ML estimates for possibly hypothetical materials

ML-r2SCAN predicts that BiHf<sub>2</sub>Ir<sub>2</sub>Sb (Pm, No. 6) has an optical permittivity ε<sub>opt</sub> of 16.1.

ML-r2SCAN gives FTbTe (R3m, No. 160) a CBM effective mass of 0.76 m0.

ML-HSE06 predicts that C on Te's site in AgCuZnSnTe4 (I-4) (remark: further charges may be stable) has a (0/−) charge transition level above the VBM of 0.13 eV.

ML-r2SCAN, without spin-orbit coupling, over all directions predicts that Al<sub>3</sub>Ga<sub>28</sub>InO<sub>48</sub> (P1, No. 1) has a CBM effective mass of 0.30 m0.

ML-r2SCAN predicts that Sr2Ca2ZrGeBr4N4 (Cm) has a CBM effective mass of 0.80 m0.

an ML model of a dielectric-dependent hybrid + SOC gives the junction between NaNbO<sub>3</sub> and PbTiO<sub>3</sub> grown on NdGaO<sub>3</sub>(001) (remark: this method failed a lab check) an E<sub>v</sub>(NaNbO<sub>3</sub>) - E<sub>v</sub>(PbTiO<sub>3</sub>) of -1.41 eV.

ML-r2SCAN+rVV10 predicts that Pt(001) on a V-terminated aluminium diboride-structured VB<sub>2</sub>(0001) substrate (remark: this method failed a lab check) has an ideal work of separation of 6.11 J m⁻².

ML-r2SCAN gives C<sub>10</sub>H<sub>12</sub>O<sub>14</sub>Y<sub>2</sub> (P-1, No. 2) a CBM effective mass of 6.2 m0.

ML-r2SCAN predicts that Cr<sub>10</sub>Fe<sub>4</sub>NiPtTa<sub>12</sub> (Cc, No. 9) has a bulk resistivity at room temperature of 80 μΩ·cm.

ML-r2SCAN predicts that a (10-11)-oriented surface of C<sub>3</sub>Nb<sub>2</sub>Ti (P-3m1, No. 164) has a surface energy per unit area of 2.38 J m⁻².

ML-r2SCAN predicts that B<sub>6</sub>Fe<sub>2</sub>Nb<sub>5</sub>Re (Amm2, No. 38) has a bulk modulus K of 268 GPa.

ML-r2SCAN gives LiCoV4O8 (R-3m) a bulk modulus K of 171 GPa.

ML-HSE06 gives Co on Si's site in Si2(CN2)N2 (Aea2) (remark: further charges may be stable) a (0/−) charge transition level above the VBM of 1.10 eV.

ML-r2SCAN predicts that GeLaP (P4/nmm, No. 129) has an ω<sub>p</sub> of 4.79 eV.

ML-r2SCAN gives AgBa<sub>4</sub>Rh (P4/mmm, No. 123) a formation energy per atom of -0.18 eV per atom.

an ML model of the study of a defect (r2SCAN+rVV10, against HSE06's band edges) predicts that F replacing S in AgGaSTe (Cc, No. 9) (remark: further charges may be stable) has a ΔH<sub>f</sub> of the defect at E<sub>F</sub> = E<sub>VBM</sub> + E<sub>g</sub>/2 in its most favorable growth limit of 1.44 eV.

an ML model of a learned potential gives amorphous La68Si25B7 oxynitride with 8% N a density ρ of 5.36 g/cm³.

ML-r2SCAN+rVV10 with HSE06 band edges predicts that a native O interstitial in CrO<sub>8</sub>P<sub>2</sub> (C2/m, No. 12) (in the growth that favours it most) (remark: further charges may be stable) has an E<sub>form</sub> (E<sub>F</sub> at midgap) of 2.13 eV.

ML-r2SCAN gives V6CrIn2Ga6Sn7 (Cm) an estimated band gap E<sub>g</sub> of 0.00 eV.

ML-r2SCAN predicts that Ag<sub>8</sub>Au<sub>3</sub>Cr<sub>6</sub>H<sub>3</sub>Rb<sub>4</sub>S<sub>18</sub> (P-6m2, No. 187) has an elastic shear modulus of 16.4 GPa.

ML-r2SCAN+rVV10 predicts that a (100)-oriented surface of AlIn<sub>2</sub>N<sub>3</sub> (Cmc2<sub>1</sub>, No. 36) has an ionization energy of 5.46 eV.

ML-r2SCAN+rVV10 gives C21H19Br3O4 (P1) a hole mass of 10.9 m0.

ML-r2SCAN+U gives CsBaCoF6 (Imma) a hole mass of 12.9 m0.

ML-RPBE gives the (110) surface of ScRh2Sn2 (Pmmn) an E<sub>ads</sub>(N) from RPBE of -0.03 eV.